Compound & Symmetry & System & Method & Remark & Trap level Et − Ev (0/-) [eV] \\
\hline
SnIn₄S₈ & R3m & V_Sn defect & ML-r2SCAN+rVV10 with HSE06 band edges & further charges may be stable & 1.26 \\
CaSe & Fm3̄m & N_Se defect & ML-r2SCAN+rVV10 with HSE06 band edges & further charges may be stable & 0.92 \\
Ga₂O₃ & C2/m & Mg_Ga defect & ML-PBE0 & further charges may be stable & 1.32 \\
Zn3NbTe4 & P-43m & Zn on Nb's site & ML-HSE06 & further charges may be stable & 0.50 \\
ordered Mg₀.₁₂₅Zn₀.₈₇₅Se & C2 & Zn_Se defect & ML-DD-RSH-CAM & further charges may be stable & 2.82 \\
chalcopyrite In₀.₅Ga₀.₅As & - & Mg_In defect & ML-DD-RSH-CAM & further charges may be stable & 0.00 \\
CuBaSF & P4/nmm & Co_Cu defect & ML-r2SCAN with HSE06 band edges & further charges may be stable & 2.37 \\
BaSb₂F₁₂ & P1̄ & Sn_Sb defect & ML-HSE06 & further charges may be stable & 2.24 \\
Ta₄Ba₅O₁₅ & P3̄m1 & Ti_Ta defect & ML-HSE06 & further charges may be stable & 0.86 \\
CdCu₂SiTe₂Se₂ & Fmm2 & Mg_Cd defect & ML-DD-RSH-CAM & further charges may be stable & 1.61 \\
MoNa₆SeS₇ & Pmc2₁ & V_S defect & ML-DD-RSH-CAM & further charges may be stable & 2.36 \\
CaMnTe2 & P-4m2 & Co on Ca's site & ML-HSE06 & further charges may be stable & 2.12 \\
Ca₅Po₂As₆ & Pbam & Li_Ca defect & ML-DD-RSH-CAM & further charges may be stable & 0.00 \\
ordered Ge₀.₂₅Si₀.₇₅O₂ & P3₂21 & Ga_Ge defect & ML-DD-RSH-CAM & further charges may be stable & 3.61 \\
FeSr₃PO₃ & P6₃/mmc & C_P defect & ML-r2SCAN with HSE06 band edges & further charges may be stable & 1.24 \\
Al₃AgAs₂S₂ & P4̄m2 & As_S defect & ML-r2SCAN+rVV10 with HSE06 band edges & further charges may be stable & 1.20 \\